Estimated by a model fitted to DFT

ZrN (Fm-3m), Ru migration by the vacancy mechanism, rock-salt, on N's site, paired with a vacancy of N by ML-estimated r2SCAN => migration barrier 3.86 eV
silicon, nearest-neighbour pair of an extra C atom between lattice sites and one Cl atom in an interstitial position by surrogate HSE06 => fixed-charge binding energy (q = +1) 1.6 eV
polar orthorhombic HfO2, Mn_i defect immediately neighbouring Si at a site normally held by Hf by ML-HSE06 (remark: shallow levels aren't counted) => position of the +5/+4 level above the VBM 0.91 eV
molybdenite (MoS2) (P63/mmc), B substituting for Mo adjacent to substitutional B on the Mo site by ML-estimated HSE06 (remark: shallow levels aren't counted) => ε(-2/-3) − E_V 1.08 eV
In0.5Ga0.5As, with In and Ga in alternate (001) planes (the real alloy is mostly random), Ga vacancy immediately neighbouring Ca on the In sublattice by surrogate HSE06 => binding energy evaluated at the valence band's top 0.4 eV
sapphire (Al2O3), La on Al's site next to P on O's site by ML-estimated HSE06 => reaction energy gain for La_Al(0) + P_O(+1) → La_Al–P_O(+1) 1.11 eV
wurtzite ZnO, 1NN complex of Mg at a site normally held by Zn with Te substituting for O by estimated HSE06 => binding energy of the pair in charge state +1 0.05 eV
rhombohedral LaAlO3, nearest-neighbor pair of a F_i interstitial and a Zn_La substitution by estimated HSE06 => stabilization energy of the pair in Zn_La(0) + F_i(0) → Zn_La–F_i(0) 1.13 eV
bixbyite In2O3, Se occupying one O site paired with a single Zr atom replacing In at nearest-neighbour distance by ML-HSE06 => binding energy (positive if they attract) (between neutral defects) -0.14 eV
zinc-blende InP, nearest-neighbor pair of an O interstitial and substitutional Zn on the In sublattice by ML-HSE06 => stabilization energy of the pair in Zn_In(-1) + O_i(0) → Zn_In–O_i(-1) 0.12 eV
alpha-CaF2, one N atom in an interstitial position and a single H interstitial on neighbouring sites by estimated HSE06 => defect-pair binding energy for H_i(+1) + N_i(+1) → H_i–N_i(+2) -0.06 eV
wurtzite GaN, P substituting for N paired with interstitial Na at nearest-neighbour distance by ML-HSE06 => neutral-state association energy 0.22 eV
BN, diffusing K interstitials carrying total charge +1, hexagonal by estimated r2SCAN => migration energy 0.43 eV
α-quartz SiO2, As substituting for O paired with interstitial Na by surrogate HSE06 (remark: shallow levels aren't counted) => transition level above valence band (+1/0) 2.84 eV
4H-SiC, Au on the C sublattice next to N occupying one C site by estimated HSE06 (remark: shallow levels aren't counted) => ε(+2/+1) referenced to the valence band edge 0.46 eV
monoclinic ZrO2 (P21/c), one Zr atom in an interstitial position adjacent to Nb on the Zr sublattice by ML-HSE06 => stabilization energy of the pair in Nb_Zr(0) + Zr_i(+2) → Nb_Zr–Zr_i(+2) 0.72 eV